The following values are all machine-learning estimates of the named functional's results, rather than calculations or measurements. Some random noise has been added.

Estimated total binding energy (neutral cluster relative to all its separate neutral parts, positive if bound) for a complex of one vacancy and three C and one Mg on adjoining lattice sites in Ge (ML-predicted HSE06 hybrid DFT): about 2.3 eV.
For the Lu/Si(111) interface with one Na atom in an interstitial position (remark: an idealized interface), the ML-predicted r2SCAN meta-GGA minimum segregation energy (interface minus semiconductor interior, at the most favourable site) is about -0.67 eV.
According to ML-predicted HSE06 hybrid DFT, the pair binding energy (neutral pair from neutral constituents, positive = bound) for a complex of a native oxygen interstitial and a substitutional nitrogen impurity at the oxygen site in alpha-Al2O3 equals 0.74 eV.
Within ML-predicted r2SCAN+rVV10, the work of separation (relaxed separated slabs minus the joined interface, per unit area, with the impurity on its preferred side) for Mo(110) on W2C(111) with 10.2 atoms of S per square nanometre between them (remark: this method has passed no lab check, and failed one on pairs that react) comes to about 2.0 J/m^2.
For the binding energy (isolated defects minus complex) for neutral defects of Co on Si's site next to In on Ge's site in zinc-blende SiGe (F-43m, an ordered alloy), ML-predicted HSE06 hybrid DFT yields 0.4 eV.
Going by ML-predicted r2SCAN meta-GGA, the film-substrate work of separation (including relaxation, with the impurity remaining on the surface where it is more stable) for a layer of Tl(0001) on a substrate of polar orthorhombic hafnia-type HfO2(210) with 4.4 N atoms per square nanometre sandwiched between them (remark: not checked against measurements) should be 0.3 J/m^2.
With ML-predicted r2SCAN+rVV10, the relaxed work of separation (cost per unit area of detaching the film, with the impurity on the more favourable face) for Al(001) on MgB2(10-11) with B at a coverage of 1 ML between them (remark: this method has passed no lab check, and failed one on pairs that react) is 2.27 J/m^2.
ML-predicted HSE06 hybrid DFT puts the complex binding energy for neutral defects (energy cost of separating the pair) for the (Be_Ge + Co_i) complex in diamond-cubic Ge at 1.58 eV.
For an Ag–Mn defect pair (Ag(i)–Mn(i)) in Si, ML-predicted HSE06 hybrid DFT gives the binding energy Eb (neutral pair from neutral constituents, positive if bound) as about 0.7 eV.
Density functional theory with ML-predicted r2SCAN meta-GGA puts the energy of segregation (dopant at the optimal interface site minus dopant in the semiconductor) for the LaGe (relaxed from COD 7222537)/SiGe(110) interface with an interstitial Al atom (remark: an idealized interface) at -3.0 eV.
Here the relaxed film-substrate work of separation for the NiAl(110)-on-BeAl2O4(100) interface carrying Cl at a dose of 4.1e14 cm^-2 (remark: this method failed a lab check: a work of adhesion's change between two substrates) is given by ML-predicted r2SCAN+rVV10 as 0.7 J/m^2.
